Approximate values: calculated results with some random noise added.

System: Cr migration by the vacancy mechanism in Al (Fm-3m, fcc, on Al's site, paired with a vacancy of Al) (remark: The lowest form has the vacancy as far from the guest as the definition allows, so they may repel, and be kept together only by the definition); functional: approximate r2SCAN meta-GGA; diffusion activation energy Q: 2.21 eV.
Within approximate r2SCAN meta-GGA, the diffusion activation energy Q for vacancy-mediated ruthenium diffusion on the nickel sublattice in fcc nickel comes to about 3.0 eV.
What does approximate r2SCAN meta-GGA give for the diffusion activation energy Q of vacancy-mediated rhenium diffusion on the copper sublattice in fcc copper (remark: The lowest form has the vacancy as far from the guest as the definition allows, so they may repel, and be kept together only by the definition)? 2.57 eV.
Approximate r2SCAN meta-GGA diffusion activation energy Q for W migration by the vacancy mechanism in Ti (P63/mmc, hcp, on Ti's site, paired with a vacancy of Ti): about 2.87 eV.
System: Pd migration by the vacancy mechanism in Mo (Im-3m, bcc, on Mo's site, paired with a vacancy of Mo); functional: approximate r2SCAN meta-GGA; diffusion activation energy Q: 3.69 eV.
This section concerns vacancy-mediated gallium diffusion on the molybdenum sublattice in bcc molybdenum, whose diffusion activation energy Q in approximate r2SCAN meta-GGA is 4.37 eV.
According to approximate r2SCAN meta-GGA, the diffusion activation energy Q for vacancy-mediated gallium diffusion on the tungsten sublattice in bcc tungsten equals about 5.3 eV.
The short answer is that the approximate r2SCAN meta-GGA diffusion activation energy Q for vacancy-mediated copper diffusion on the nickel sublattice in fcc nickel is 2.74 eV.
We report the approximate r2SCAN meta-GGA diffusion activation energy Q for vacancy-mediated aluminum diffusion on the ruthenium sublattice in hcp ruthenium as 4.40 eV.
Going by approximate r2SCAN meta-GGA, the diffusion activation energy Q for vacancy-mediated niobium diffusion on the tantalum sublattice in bcc tantalum should be 3.79 eV.
The approximate r2SCAN meta-GGA data give the diffusion activation energy Q for vacancy-mediated gold diffusion on the niobium sublattice in bcc niobium as about 3.90 eV.
The value we adopt for the approximate r2SCAN meta-GGA diffusion activation energy Q of Si migration by the vacancy mechanism in Nb (Im-3m, bcc, on Nb's site, paired with a vacancy of Nb) is 3.12 eV.
Here the diffusion activation energy Q for vacancy-mediated silicon diffusion on the molybdenum sublattice in bcc molybdenum is given by approximate r2SCAN meta-GGA as 4.68 eV.
